Surrogate-model predictions

According to surrogate HSE06 hybrid DFT, the Ti$_{Si}$–K$_{C}$ center in 4H-SiC has a binding energy (positive if they attract) (K_C(-3) + Ti_Si(0) → K_C–Ti_Si(-3)) of 0.87 eV. According to ML-HSE06 hybrid DFT, the N$_{i}$–Sn$_{Hf}$ center in baddeleyite-type HfO$_2$ has a binding energy (positive if they attract) (between neutral defects) of 0.17 eV. At the estimated HSE06 hybrid DFT level, the Cu$_{i}$–Cr$_{i}$ center in Si shows a binding energy (positive if they attract) (Cr_i(+1) + Cu_i(0) → Cr_i–Cu_i(+1)) of 0.58 eV. According to surrogate HSE06 hybrid DFT, the Sb$_{Al}$–Hf$_{Al}$ center in alpha-Al$_2$O$_3$ [R-3c, #167] has a binding energy (positive if they attract) (Hf_Al(0) + Sb_Al(-2) → Hf_Al–Sb_Al(-2)) of 1.7 eV.